Compound; Symmetry; System; Method; Remark; Result
Ba₅Ga₂Te₆; No. 217; iodine substituting for tellurium (I_Te), at the allowed chemical potentials that minimize its formation energy; ML-r2SCAN+rVV10 with HSE06 band edges; further charges may be stable; formation energy (EF = Eg/2) 0.57 eV
K4Y3SbSe8; R-3m; Mg on Sb's site, in the growth that favours it most; ML-r2SCAN+rVV10 with HSE06 band edges; further charges may be stable; formation energy (EF = Eg/2) -0.21 eV
MgZnO2; Pna21; Zn vacancy, in the growth that favours it most; ML-r2SCAN with HSE06 band edges; further charges may be stable; formation energy (EF = Eg/2) 3.94 eV
GeIrSe; No. 4; arsenic substituting for selenium (As_Se), at the allowed chemical potentials that minimize its formation energy; ML-r2SCAN with HSE06 band edges; further charges may be stable; formation energy (EF = Eg/2) 0.52 eV
V₂O₅; No. 59; molybdenum substituting for vanadium (Mo_V), at the allowed chemical potentials that minimize its formation energy; ML-r2SCAN+rVV10 with HSE06 band edges; further charges may be stable; formation energy (EF = Eg/2) -0.89 eV
Mg3Nb6O11; P-3m1; Ti on O's site, in the growth that favours it most; ML-r2SCAN with HSE06 band edges; further charges may be stable; formation energy (EF = Eg/2) 3.27 eV
AgCu₃Ga₄Se₈; No. 1; gold interstitial defect (Auᵢ); an ML model of the study of a defect (r2SCAN+rVV10, against HSE06's band edges); further charges may be stable; E_f(defect) at EF = (EV + EC)/2 for the most favorable chemical potentials 1.65 eV
YOF; No. 14; oxygen monovacancy (V_O), at the allowed chemical potentials that minimize its formation energy; ML-r2SCAN with HSE06 band edges; further charges may be stable; formation energy (EF = Eg/2) -0.49 eV
Ca3Al3NbSi2O14; P321; Pb on Al's site, in the growth that favours it most; ML-r2SCAN with HSE06 band edges; further charges may be stable; formation energy (EF = Eg/2) 1.54 eV
Cd₃SeO₂; No. 43; selenium on the cadmium site (Se_Cd), at the allowed chemical potentials that minimize its formation energy; ML-r2SCAN+rVV10 with HSE06 band edges; further charges may be stable; formation energy (EF = Eg/2) 1.71 eV
In4AlSb5; R3m; O on Sb's site, in the growth that favours it most; ML-r2SCAN+rVV10 with HSE06 band edges; further charges may be stable; formation energy (EF = Eg/2) 3.47 eV
Zn₅Cd₃Hg₃Se₁₀S; No. 122; selenium on the cadmium site (Se_Cd), at the allowed chemical potentials that minimize its formation energy; ML-r2SCAN+rVV10 with HSE06 band edges; further charges may be stable; formation energy (EF = Eg/2) 1.42 eV